Estimates for ideal, clean interfaces

Task: estimate the ML-r2SCAN+rVV10 result for tetragonal TiAl(101) deposited on monoclinic Ga2O3(100) (remark: this method failed a lab check: work of separation).
Answer: ideal work of separation 1.4 J/m²